Estimates, from a fitted model

Columns: ML-estimated band gap [eV]; ML-estimated mean atomic volume [Å³]; ML-estimated thermal conductivity κ [W/(cm K)]
NiS1.1Se0.9 (space group Pa-3) 0.29 16.5 0.042
indium gallium sulfide (In1.25Ga0.75S3) 2.65 23 0.015
Tl2SeI6 1.22 38 0.0043
scandium nickel oxide (Sc3NiO8) 1.90 10.8 0.050
Rb4Ag8.1Au0.9Sb4S12 1.97 25 0.0024
Dy2Ca2GeO7 5.31 13.5 0.025
Ga5Te2SP3 (space group No. 25) 1.69 23 0.032
ZrS0.64Se1.36 1.26 24 0.054
thallium iron bromide (Tl3FeBr5) 2.53 32 0.0046
dysprosium sodium selenide (DyNaSe2) 3.04 26 0.026
Rb2SnBr5.54I0.46 2.33 35 0.0048
SnH5CI1.6Br1.4N2 (space group No. 38) 1.80 19.5 0.011
Al2Se2.04S0.96 3.41 24 0.022
Zn0.86Hg0.14Se 1.75 23 0.020
In2Se2.5S0.5 1.65 27 0.012
MnFe2H7C9 2.62 10.4 0.034
K3La3I4O8 3.24 23 0.013
potassium tungsten molybdenum oxide (K2WMo2O10) 3.45 15.8 0.018
zinc cadmium telluride (Zn0.75Cd0.25Te) 2.00 29 0.034
Sr2MgMo0.9W0.1O6 (space group No. 87) 2.71 12.3 0.036
Rb1.86N0.14H0.48TeCl6 (space group No. 225) 2.56 29 0.0045
Sr2Ca2B4O10 6.26 12.2 0.024
zirconium zinc copper sulfide (ZrZnCuS3) 1.40 18.9 0.013
Ag0.005Cu0.495GePb1.75S4 1.54 24 0.0061